Q: What does ML-HSE06 give for NaCrSe2 in Pm?
A: The electronic permittivity is 7.4.

Q: What does ML-r²SCAN with HSE06's shift give for non-crystalline P₀.₅₄Te₀.₃₂Se₀.₁₄ (remark: a learned potential made the glass; this method failed a lab check)?
A: The estimated Tauc gap is 0.7 eV.

Q: What does an ML model of the study of a defect (r²SCAN, against HSE06's band edges) give for Eu on Ga's site in CuBe2GaTe4 in I-4 (remark: further charges may be stable)?
A: The defect's formation energy in mid-gap, under the growth that favours it is 2.0 eV.

Task: estimate the ML-r²SCAN with hybrid band edges result for amorphous La0.7Y0.3O1.29N0.14 on InGaAs2 (remark: a learned potential made the glass; this method failed a lab check).
Answer: electron barrier 2.3 eV